compound; symmetry; functional; no(589 nm)
trigonal RbKInF₆; P-31c; ML-r2SCAN+U shifted to the HSE06 gap; 1.42
hexagonal Ba₂Zn₂Sb₂Se; P6₃/mmc; ML-r2SCAN shifted to the HSE06 gap; 4.31